| crystal | space group | method | remark | result |
|---|---|---|---|---|
| orthorhombic KB3CN2 | No. 63 | ML-DFT-r2SCAN | - | static dielectric constant 8.7 |
| AlSb0.8125As0.1875/Hg0.625Mg0.375Se0.75Te0.25 on GaSb(110) | - | ML-HSE06+SOC | this method failed a lab check | electron barrier from the first layer into the second -1.30 eV |
| amorphous SiO2/HfO2 with a mixed-oxide dipole layer (75% V, 25% Yb) | - | ML-DFT-r2SCAN | a learned potential made the glass; this method failed a lab check; the HfO2 is largely crystalline | threshold shift -0.154 V |
| monoclinic C4H7LiO2 | No. 14 | ML-r2SCAN+rVV10 | - | estimated band gap 5.73 eV |
| (112)-oriented tetragonal AcPd2GeSb surface | No. 129 | ML-DFT-r2SCAN | - | surface energy 0.93 J/m² |
| amorphous (SiO2)0.702(Ta2O5)0.19(CaO)0.107 | - | ML-r2SCAN with HSE06's shift | a learned potential made the glass; this method failed a lab check | estimated Tauc gap 5.22 eV |
| Si-doped Ni at 550 K | - | ML-DFT-r2SCAN | - | free energy of segregation to grain boundaries -0.41 eV |
| hexagonal GaN(10-10)/cubic CoSi(100) interface, coincidence cell 3 | - | ML-r2SCAN+rVV10 | this method failed a lab check | work of separation 2.31 J/m² |